K4Na3LiSi8 (Imma, no. 74), temperature: 300 K | ML-r2SCAN meta-GGA | lattice contribution to thermal conductivity in the isotopically pure limit: 0.54 W m⁻¹ K⁻¹
SmBiHf2O7 (P-1, no. 2) | ML-r2SCAN meta-GGA | average LTC at room temperature excluding isotope scattering, from r2SCAN Boltzmann transport calculations: 1.77 W m⁻¹ K⁻¹